Surrogate-model predictions

wurtzite GaN in P63mc, interstitial Be next to interstitial F by estimated HSE06 => pairing energy ((Be_i–F_i)[1+] from Be_i[2+] + F_i[1-], > 0 is attractive) 1.62 eV
theta-aluminium oxide in C2/m, chromium–titanium complex (Cr_i–Ti_Al) by estimated HSE06 => pairing energy (neutral pair from neutral constituents, > 0 is attractive) 0.86 eV
bixbyite In2O3 in Ia-3, Al on In's site next to interstitial Cl by ML-HSE06 => pairing energy ((Al_In–Cl_i)[1+] from Al_In[0] + Cl_i[1+], > 0 is attractive) 0.48 eV
monoclinic hafnium dioxide, potassium–carbon complex (K_i–C_O) by ML-predicted HSE06 => pairing energy ((C_O–K_i)[1-] from C_O[2-] + K_i[1+], > 0 is attractive) 0.8 eV
zinc-blende gallium(III) arsenide in F-43m, vanadium interstitial adjacent to a copper dopant on a gallium site by estimated HSE06 => pairing energy (neutral pair from neutral constituents, > 0 is attractive) 2.4 eV
C in Fd-3m, Mg on C's site next to interstitial Cl by ML-predicted HSE06 => pairing energy (neutral pair from neutral constituents, > 0 is attractive) 4.92 eV
4H-SiC in P63mc, Ge on Si's site next to interstitial Li by ML-predicted HSE06 => pairing energy ((Ge_Si–Li_i)[1-] from Ge_Si[0] + Li_i[1-], > 0 is attractive) 0.07 eV
c-silicon, nickel–iron complex (Ni_i–Fe_i) by estimated HSE06 => pairing energy ((Fe_i–Ni_i)[0] from Fe_i[0] + Ni_i[0], > 0 is attractive) 0.18 eV
β-gallia, potassium–carbon complex (K_i–C_i) by ML-predicted HSE06 => pairing energy (neutral pair from neutral constituents, > 0 is attractive) 0.4 eV
alpha-quartz silicon dioxide, iron–tin complex (Fe_i–Sn_Si) by ML-predicted HSE06 => pairing energy ((Sn_Si–Fe_i)[2-] from Sn_Si[1-] + Fe_i[1-], > 0 is attractive) 0.97 eV
monoclinic zirconium oxide in P21/c, lithium–lithium complex (Li_i–Li_Zr) by ML-HSE06 => pairing energy (neutral pair from neutral constituents, > 0 is attractive) 5.12 eV
CuAu-I ordered GaInAs2 in P-4m2, silicon–cadmium complex (Si_As–Cd_In), ordered alloy by surrogate HSE06 => pairing energy ((Cd_In–Si_As)[1-] from Cd_In[1-] + Si_As[1-] + h⁺, > 0 is attractive) -0.13 eV
2H-molybdenum(IV) sulfide, titanium–beryllium complex (Ti_Mo–Be_Mo) by surrogate HSE06 => pairing energy ((Be_Mo–Ti_Mo)[1-] from Be_Mo[0] + Ti_Mo[1-], > 0 is attractive) 0.77 eV
c-boron nitride, zirconium–magnesium complex (Zr_B–Mg_B) by surrogate HSE06 => pairing energy (neutral pair from neutral constituents, > 0 is attractive) 4.99 eV